Surrogate-model predictions

ML-r²SCAN+rVV10 gives Te (10-10) (P3121) with a ZnRh2O4 (100) (Fd-3m) overlayer a work of separation of 1.45 J/m².
ML-r²SCAN+rVV10 predicts that NiO (100) (Fm-3m) with a Li3NbO4 (100) (I-43m) overlayer has a work of separation of 2.25 J/m².
ML-r²SCAN+rVV10 predicts that AlInN2 (110) (Pmc21) [wurtzite (10-10)] with a NiGe (011) (Pnma) overlayer (remark: this method failed a lab check: work of separation) has a work of separation of 2.31 J/m².
ML-r²SCAN+rVV10 predicts that Sr2Si (001) (Pnma) with a WP2 (010) (Cmc21) overlayer (remark: this method failed a lab check: work of separation) has a work of separation of 1.71 J/m².
ML-r²SCAN+rVV10 predicts that Sc3InN (110) (Pm-3m) with a PdAs2 (110) (Pa-3) overlayer has a work of separation of 2.81 J/m².
ML-r²SCAN+rVV10 gives Al(001) on PbWO4(001) (scheelite structure) (remark: this method failed a lab check: a work of adhesion's change between two substrates) a work of separation of 0.93 J/m².
ML-r²SCAN+rVV10 gives P4/mmm BaNb4O6(100) on C2/m Ni3Sn4(001) a work of separation of 2.11 J/m².
ML-r²SCAN+rVV10 predicts that NdPt2 (110) (Fd-3m) with a LaRh2 (110) (Fd-3m) overlayer has a work of separation of 3.91 J/m².
ML-r²SCAN+rVV10 predicts that TiGa3 (101) (I4/mmm) with a TaP (001) (I41md) overlayer has a work of separation of 3.95 J/m².
ML-r²SCAN+rVV10 predicts that LaBi (100) (Fm-3m) with a TaN (100) (Fm-3m) overlayer has a work of separation of 1.22 J/m².
ML-r²SCAN+rVV10 predicts that Sr4P2O (001) (I4/mmm) with a SrTl (110) (Pm-3m) overlayer (remark: this method failed a lab check: work of separation) has a work of separation of 0.7 J/m².
ML-r²SCAN+rVV10 predicts that Al (001) in contact with Fe2P-structured Pd2Si (10−11) (remark: this method has passed no lab check, and failed one on pairs that react) has a work of separation of 2.78 J/m².
ML-r²SCAN+rVV10 predicts that CrB4 (101) (Pnnm) with a Cu3Au (100) (Pm-3m) overlayer has a work of separation of 3.5 J/m².
ML-r²SCAN+rVV10 gives Ba2Nb5O9 (001) (P4/mmm) with a PrMg2 (110) (Fd-3m) overlayer a work of separation of 1.91 J/m².
ML-r²SCAN+rVV10 gives Pmmn Cu3Ge(001) on Fd-3m C(111) (remark: this method failed a lab check: work of separation) a work of separation of 4.13 J/m².
ML-r²SCAN+rVV10 gives Co2MnGa (110) (Fm-3m) with a BaAg5 (0001) (P6/mmm) overlayer a work of separation of 2.3 J/m².